1. NaKIn₂Al₄ (R3̄m): ML-HSE06 hybrid DFT estimated band gap Eg 0.00 eV
2. La₄Pt₂Bi (Cmcm), (010) slab: ML-r2SCAN meta-GGA E_surf 0.66 J/m²
3. a-Nb₀.₅₂Bi₀.₄Y₀.₀₈Ox: ML-r2SCAN+rVV10 (remark: a learned potential made the glass) density 6.27 g/cm^3
4. Os(0001) bonded to WO₂(100): ML-r2SCAN+rVV10 (remark: this method failed a lab check) work of separation (WoS) 2.35 J/m²
5. KLiZnSe2 (R3m), (0001) surface: an ML model of the study of adsorption in HSE06 (starting from r2SCAN's structures) oxygen adsorption energy calculated with the HSE06 hybrid functional 1.92 eV
6. lithium arsenate (P2/c), Li_As: ML-r2SCAN with HSE06 band edges (remark: further charges may be stable) ε(0/+1) − Ev 1.29 eV
7. amorphous SiO₂/HfO₂ interface modified by an oxide layer of 75 at.% Y and 25 at.% V on a cation basis: ML-r2SCAN meta-GGA (remark: a learned potential made the glass; this method failed a lab check; the HfO2 is largely crystalline) gate threshold voltage shift -0.314 V
8. amorphous Ta49Si36Hf15 oxide: ML-r2SCAN with HSE06's shift (remark: a learned potential made the glass; this method failed a lab check) estimated Tauc band gap 5.02 eV
9. RuO₂ deposited on AlN(101̄0): ML-r2SCAN with HSE06 band edges (remark: this method failed a lab check) n-type Schottky barrier 3.65 eV
10. La₄Mg₁₅In₈Bi₂₈ (Cmmm), (021) slab: ML-r2SCAN+rVV10 electron work function 4.12 eV
11. YTaFeCo (F4̄3m): ML-r2SCAN meta-GGA bare plasma frequency ωpl 3.75 eV
12. Sn(100)/1L-MoSi₂N₄ contact: ML-r2SCAN+rVV10 with HSE06 band edges (remark: this method failed a lab check) n-type Schottky barrier 0.44 eV
13. I4₁/a BaMoO₄(001) with a Cmcm ZrSi₂(001) overlayer: ML-r2SCAN+rVV10 (remark: this method failed a lab check) work of interfacial separation 0.86 J/m²
14. Mn₂Cr₂Fe₃Si₃O₁₅ (P1̄): ML-r2SCAN+U electron effective mass 11.1 m0
15. Pm3̄m RuAl(100)/R3̄ ZnSnF₆(011̄2) interface: ML-r2SCAN+rVV10 with HSE06 band edges (remark: this method failed a lab check) n-type Schottky barrier 0.32 eV
16. NaEuO₂ (P6₃/mmc): ML-r2SCAN meta-GGA ΔEf -2.58 eV/atom
17. LiMgAgSi (F4̄3m), (110) slab: ML-r2SCAN+rVV10 electron work function 3.54 eV
18. Na₃BP₂O₈ (C2/c), (112) slab, from the bulk band edges: ML-r2SCAN meta-GGA ionization energy 6.84 eV
19. a-Zr₀.₆₁La₀.₂₃Al₀.₁₁Sn₀.₀₅Ox: ML-r2SCAN+rVV10 (remark: a learned potential made the glass) density 5.54 g/cm^3
20. Al₄In₇GaAs₁₂ (R3̄m): ML-r2SCAN+rVV10 bulk modulus B0 64 GPa
21. tin dioxide (P2₁/c), (010) slab, from the bulk band edges: ML-r2SCAN meta-GGA ionization energy 8.09 eV
22. Pm-3m KMgF3(110) on Immm CsS(101): ML-r2SCAN+rVV10 with HSE06 band edges VBM of KMgF₃ relative to CsS -5.55 eV
23. YCoC (Pmmm), (010) surface: ML-r2SCAN meta-GGA E_surf 1.97 J/m²
24. P4Se3 (R3m): ML-r2SCANh εs 6.10